Output of a DFT surrogate for real and hypothetical materials (not simulated directly)

1. SrAlAsO₅ in P3₁21, no. 152: ML-r2SCAN meta-GGA largest thin-film piezoelectric coefficient e_31,f 0.49 C/m2